formula & method & remark & result \\
\hline
BaTi$_{0.5}$Ge$_{0.5}$O$_{3}$/LaGa$_{0.75}$In$_{0.25}$O$_{3}$ heterostructure on Ca$_{0.5}$Pb$_{0.5}$SnO$_{3}$(001) & an ML model of a dielectric-dependent hybrid with spin–orbit coupling & this method failed a lab check & band offset VBM(BaTi$_{0.5}$Ge$_{0.5}$O$_{3}$) − VBM(LaGa$_{0.75}$In$_{0.25}$O$_{3}$) 0.18 eV \\
SrGeO3/SrZrO3 on LaAl0.75Ga0.25O3(001) & an ML model of a dielectric-dependent hybrid with spin–orbit coupling & this method failed a lab check & band offset VBM(SrGeO$_{3}$) − VBM(SrZrO$_{3}$) 0.32 eV \\
NaNbO$_{3}$/LaAlO$_{3}$ heterostructure on SrTiO$_{3}$(001) & an ML model of a dielectric-dependent hybrid with spin–orbit coupling & this method failed a lab check & band offset VBM(NaNbO$_{3}$) − VBM(LaAlO$_{3}$) -0.10 eV \\
SrZr0.25Ge0.75O3/LaGa0.25Sc0.75O3 on KTa0.5Sb0.5O3(001) & an ML model of a dielectric-dependent hybrid with spin–orbit coupling & this method failed a lab check & band offset VBM(SrZr$_{0.25}$Ge$_{0.75}$O$_{3}$) − VBM(LaGa$_{0.25}$Sc$_{0.75}$O$_{3}$) -0.03 eV \\
BiGaO$_{3}$/K$_{0.5}$Na$_{0.5}$NbO$_{3}$ heterostructure on SrTiO$_{3}$(001) & an ML model of a dielectric-dependent hybrid with spin–orbit coupling & this method failed a lab check & band offset VBM(BiGaO$_{3}$) − VBM(K$_{0.5}$Na$_{0.5}$NbO$_{3}$) 0.85 eV \\
LaScO$_{3}$/PbZrO$_{3}$ heterostructure on PbZr$_{0.25}$Ti$_{0.75}$O$_{3}$(001) & an ML model of a dielectric-dependent hybrid with spin–orbit coupling & this method failed a lab check & band offset VBM(LaScO$_{3}$) − VBM(PbZrO$_{3}$) -0.81 eV \\
Y$_{0.5}$Bi$_{0.5}$ScO$_{3}$/Ba$_{0.5}$Ca$_{0.5}$HfO$_{3}$ heterostructure on SrZrO$_{3}$(001) & an ML model of a dielectric-dependent hybrid with spin–orbit coupling & this method failed a lab check & band offset VBM(Y$_{0.5}$Bi$_{0.5}$ScO$_{3}$) − VBM(Ba$_{0.5}$Ca$_{0.5}$HfO$_{3}$) 1.25 eV \\
β-(Al$_{0.25}$Ga$_{0.75}$)$_{2}$O$_{3}$/β-Al$_{0.5}$In$_{0.25}$Ga$_{1.25}$O$_{3}$ heterostructure on β-Al$_{1.25}$Ga$_{0.75}$O$_{3}$(010) & an ML model of a dielectric-dependent hybrid with spin–orbit coupling & this method failed a lab check & band offset VBM(β-Al$_{0.5}$Ga$_{1.5}$O$_{3}$) − VBM(β-Al$_{0.5}$In$_{0.25}$Ga$_{1.25}$O$_{3}$) -0.08 eV \\
BaTiO$_{3}$/BaZr$_{0.5}$Ti$_{0.5}$O$_{3}$ heterostructure on SrTiO$_{3}$(001) & an ML model of a dielectric-dependent hybrid with spin–orbit coupling & this method failed a lab check & band offset VBM(BaTiO$_{3}$) − VBM(BaZr$_{0.5}$Ti$_{0.5}$O$_{3}$) 0.50 eV \\
CaSnO$_{3}$/La$_{0.5}$Y$_{0.5}$ScO$_{3}$ heterostructure on SrTiO$_{3}$(001) & an ML model of a dielectric-dependent hybrid with spin–orbit coupling & this method failed a lab check & band offset VBM(CaSnO$_{3}$) − VBM(La$_{0.5}$Y$_{0.5}$ScO$_{3}$) -0.94 eV \\
K$_{0.5}$Ag$_{0.5}$TaO$_{3}$/SrSnO$_{3}$ heterostructure on SrZr$_{0.5}$Sn$_{0.5}$O$_{3}$(001) & an ML model of a dielectric-dependent hybrid with spin–orbit coupling & this method failed a lab check & band offset VBM(K$_{0.5}$Ag$_{0.5}$TaO$_{3}$) − VBM(SrSnO$_{3}$) 0.74 eV \\
CaSnO$_{3}$/K$_{0.5}$Ag$_{0.5}$Ta$_{0.75}$Sb$_{0.25}$O$_{3}$ heterostructure on LaAlO$_{3}$(001) & an ML model of a dielectric-dependent hybrid with spin–orbit coupling & this method failed a lab check & band offset VBM(CaSnO$_{3}$) − VBM(K$_{0.5}$Ag$_{0.5}$Ta$_{0.75}$Sb$_{0.25}$O$_{3}$) -0.91 eV \\
β-Al0.5Ga1.5O3/β-Al0.75In0.25GaO3 on β-Al0.75Ga1.25O3(001) & an ML model of a dielectric-dependent hybrid with spin–orbit coupling & this method failed a lab check & band offset VBM(β-Al$_{0.5}$Ga$_{1.5}$O$_{3}$) − VBM(β-Al$_{0.75}$In$_{0.25}$GaO$_{3}$) 0.00 eV \\
K$_{0.5}$Ag$_{0.5}$NbO$_{3}$/KTa$_{0.5}$Nb$_{0.5}$O$_{3}$ heterostructure on LSAT(001) & an ML model of a dielectric-dependent hybrid with spin–orbit coupling & this method failed a lab check & band offset VBM(K$_{0.5}$Ag$_{0.5}$NbO$_{3}$) − VBM(KTa$_{0.5}$Nb$_{0.5}$O$_{3}$) 0.77 eV \\
CaSnO$_{3}$/Ba$_{0.5}$Sr$_{0.5}$HfO$_{3}$ heterostructure on PbHf$_{0.5}$Ti$_{0.5}$O$_{3}$(001) & an ML model of a dielectric-dependent hybrid with spin–orbit coupling & this method failed a lab check & band offset VBM(CaSnO$_{3}$) − VBM(Ba$_{0.5}$Sr$_{0.5}$HfO$_{3}$) -0.30 eV \\
β-Al$_{0.5}$In$_{0.25}$Ga$_{1.25}$O$_{3}$/β-(Al$_{0.75}$Ga$_{0.25}$)$_{2}$O$_{3}$ heterostructure on β-Al$_{1.5}$Ga$_{0.5}$O$_{3}$(010) & an ML model of a dielectric-dependent hybrid with spin–orbit coupling & this method failed a lab check & band offset VBM(β-Al$_{0.5}$In$_{0.25}$Ga$_{1.25}$O$_{3}$) − VBM(β-Al$_{1.5}$Ga$_{0.5}$O$_{3}$) 0.33 eV \\
CaHfO3/La0.5Y0.5Al0.25Lu0.75O3 on KTaO3(001) & an ML model of a dielectric-dependent hybrid with spin–orbit coupling & this method failed a lab check & band offset VBM(CaHfO$_{3}$) − VBM(La$_{0.5}$Y$_{0.5}$Al$_{0.25}$Lu$_{0.75}$O$_{3}$) -0.92 eV \\
LaSc$_{0.75}$In$_{0.25}$O$_{3}$/KNbO$_{3}$ heterostructure on PbHf$_{0.75}$Sn$_{0.25}$O$_{3}$(001) & an ML model of a dielectric-dependent hybrid with spin–orbit coupling & this method failed a lab check & band offset VBM(LaSc$_{0.75}$In$_{0.25}$O$_{3}$) − VBM(KNbO$_{3}$) -0.33 eV \\
β-Al1.25Ga0.75O3/β-Al0.5Ga1.5O3 on β-Ga2O3(001) & an ML model of a dielectric-dependent hybrid with spin–orbit coupling & this method failed a lab check & band offset VBM(β-Al$_{1.25}$Ga$_{0.75}$O$_{3}$) − VBM(β-Al$_{0.5}$Ga$_{1.5}$O$_{3}$) -0.20 eV \\
β-In$_{2}$O$_{3}$/β-Al$_{1.25}$In$_{0.5}$Ga$_{0.25}$O$_{3}$ heterostructure on β-Ga$_{2}$O$_{3}$(010) & an ML model of a dielectric-dependent hybrid with spin–orbit coupling & this method failed a lab check & band offset VBM(β-In$_{2}$O$_{3}$) − VBM(β-Al$_{1.25}$In$_{0.5}$Ga$_{0.25}$O$_{3}$) 0.31 eV \\
β-Al1.5In0.5O3/β-In0.25Ga1.75O3 on β-AlGaO3(−201) & an ML model of a dielectric-dependent hybrid with spin–orbit coupling & this method failed a lab check & band offset VBM(β-Al$_{1.5}$In$_{0.5}$O$_{3}$) − VBM(β-In$_{0.25}$Ga$_{1.75}$O$_{3}$) -0.18 eV \\
PbTiO$_{3}$/Ba$_{0.5}$Sr$_{0.5}$TiO$_{3}$ heterostructure on La$_{0.5}$Y$_{0.5}$AlO$_{3}$(001) & an ML model of a dielectric-dependent hybrid with spin–orbit coupling & this method failed a lab check & band offset VBM(PbTiO$_{3}$) − VBM(Ba$_{0.5}$Sr$_{0.5}$TiO$_{3}$) 1.04 eV \\
BiGaO$_{3}$/KNbO$_{3}$ heterostructure on NdGaO$_{3}$(001) & an ML model of a dielectric-dependent hybrid with spin–orbit coupling & this method failed a lab check & band offset VBM(BiGaO$_{3}$) − VBM(KNbO$_{3}$) 0.88 eV \\
Na$_{0.5}$Ag$_{0.5}$NbO$_{3}$/BiAlO$_{3}$ heterostructure on CaTiO$_{3}$(001) & an ML model of a dielectric-dependent hybrid with spin–orbit coupling & this method failed a lab check & band offset VBM(Na$_{0.5}$Ag$_{0.5}$NbO$_{3}$) − VBM(BiAlO$_{3}$) 0.21 eV \\
LaScO$_{3}$/Ba$_{0.5}$Sr$_{0.5}$Hf$_{0.25}$Ti$_{0.75}$O$_{3}$ heterostructure on KNbO$_{3}$(001) & an ML model of a dielectric-dependent hybrid with spin–orbit coupling & this method failed a lab check & band offset VBM(LaScO$_{3}$) − VBM(Ba$_{0.5}$Sr$_{0.5}$Hf$_{0.25}$Ti$_{0.75}$O$_{3}$) -0.09 eV \\
SrHfO$_{3}$/Ca$_{0.5}$Pb$_{0.5}$HfO$_{3}$ heterostructure on SrTiO$_{3}$(001) & an ML model of a dielectric-dependent hybrid with spin–orbit coupling & this method failed a lab check & band offset VBM(SrHfO$_{3}$) − VBM(Ca$_{0.5}$Pb$_{0.5}$HfO$_{3}$) -1.55 eV \\
β-(Al$_{0.75}$Ga$_{0.25}$)$_{2}$O$_{3}$/β-Al$_{0.75}$Y$_{0.25}$GaS$_{3}$ heterostructure on β-Al$_{0.25}$Ga$_{1.75}$O$_{3}$(001) & an ML model of a dielectric-dependent hybrid with spin–orbit coupling & this method failed a lab check & band offset VBM(β-Al$_{1.5}$Ga$_{0.5}$O$_{3}$) − VBM(β-Al$_{0.75}$Y$_{0.25}$GaS$_{3}$) -0.28 eV \\
LaScO$_{3}$/LaSc$_{0.5}$Y$_{0.5}$O$_{3}$ heterostructure on CaSnO$_{3}$(001) & an ML model of a dielectric-dependent hybrid with spin–orbit coupling & this method failed a lab check & band offset VBM(LaScO$_{3}$) − VBM(LaSc$_{0.5}$Y$_{0.5}$O$_{3}$) -0.01 eV \\
β-Ga$_{2}$O$_{3}$/β-Al$_{0.5}$In$_{0.5}$GaO$_{3}$ heterostructure on β-Al$_{0.75}$In$_{0.5}$Ga$_{0.75}$O$_{3}$($\bar{2}$01) & an ML model of a dielectric-dependent hybrid with spin–orbit coupling & this method failed a lab check & band offset VBM(β-Ga$_{2}$O$_{3}$) − VBM(β-Al$_{0.5}$In$_{0.5}$GaO$_{3}$) -0.31 eV \\
Ba$_{0.5}$Sr$_{0.5}$TiO$_{3}$/NaSbO$_{3}$ heterostructure on SrTiO$_{3}$(001) & an ML model of a dielectric-dependent hybrid with spin–orbit coupling & this method failed a lab check & band offset VBM(Ba$_{0.5}$Sr$_{0.5}$TiO$_{3}$) − VBM(NaSbO$_{3}$) 1.12 eV \\
NaTa$_{0.25}$Nb$_{0.75}$O$_{3}$/Ba$_{0.5}$Ca$_{0.5}$SnO$_{3}$ heterostructure on KTa$_{0.75}$Sb$_{0.25}$O$_{3}$(001) & an ML model of a dielectric-dependent hybrid with spin–orbit coupling & this method failed a lab check & band offset VBM(NaTa$_{0.25}$Nb$_{0.75}$O$_{3}$) − VBM(Ba$_{0.5}$Ca$_{0.5}$SnO$_{3}$) 0.71 eV \\
β-(In$_{0.125}$Ga$_{0.875}$)$_{2}$O$_{3}$/β-Al$_{0.75}$In$_{0.5}$Ga$_{0.75}$O$_{3}$ heterostructure on β-AlGaO$_{3}$($\bar{2}$01) & an ML model of a dielectric-dependent hybrid with spin–orbit coupling & this method failed a lab check & band offset VBM(β-In$_{0.25}$Ga$_{1.75}$O$_{3}$) − VBM(β-Al$_{0.75}$In$_{0.5}$Ga$_{0.75}$O$_{3}$) -0.16 eV \\